Approximate values from a learned model for materials that may not exist:

Ta₃SiC (space group Cmcm), (010)-oriented surface by ML-r2SCAN => NH₃ adsorption energy (r2SCAN) -1.30 eV
intermetallic La₂Ir₂In (space group P4/mbm), (001)-oriented surface by an ML model of the study of adsorption in HSE06 (starting from r²SCAN's structures) => energy of hydrogen adsorption with the Heyd–Scuseria–Ernzerhof (HSE06) functional -0.36 eV
AlPd12Pt12Cu7 (space group P4/mmm), (001) surface by an ML model of the study of adsorption in HSE06 (starting from r²SCAN's structures) => energy of fluorine adsorption with the Heyd–Scuseria–Ernzerhof (HSE06) functional 0.44 eV
manganese germanide Mn₈Ge (space group I4/mmm), (100)-oriented surface by ML-BEEF-vdW, on RPBE's structures => OH adsorption energy (BEEF-vdW) -1.16 eV
La4PtAl3 (space group Pmm2), (110) surface by ML-RPBE => E_ads(C) from RPBE 1.71 eV
Sc₄Ta₂Ni₂SbO₁₅ (space group C2/m), (110)-oriented surface by ML-r2SCAN => H₂O adsorption energy (r2SCAN) -1.10 eV
indium copper mercury fluoride In₂Cu₄Hg₃F₁₄ (space group I4̄3m), (211)-oriented surface by ML-RPBE => E_ads(H) from RPBE -0.46 eV
magnesium strontium germanide MgSr₂Ge₃ (space group Pnnm), (010)-oriented surface by an ML model of the study of adsorption in HSE06+D4 (starting from r²SCAN's structures) => energy of adsorption of hydrogen from D4-corrected HSE06 -0.18 eV
intermetallic Y₇Co₃ (space group P2₁), (102̄)-oriented surface by ML-RPBE => OH adsorption energy (RPBE) -2.35 eV
intermetallic SrAu₃ (space group I4/mmm), (112)-oriented surface by ML-r2SCAN => r2SCAN-calculated fluorine adsorption energy ΔE_F -1.30 eV
Sr2Ga3 (space group Cmcm), (112) surface by an ML model of the study of adsorption in HSE06 (starting from r²SCAN's structures) => ΔE_ads(OH) at the HSE06 level -1.67 eV
barium titanium cadmium oxide Ba₃Ti₂₁Cd₇O₈ (space group P3̄), (0001)-oriented surface by ML-r2SCAN => r2SCAN-calculated fluorine adsorption energy ΔE_F -2.21 eV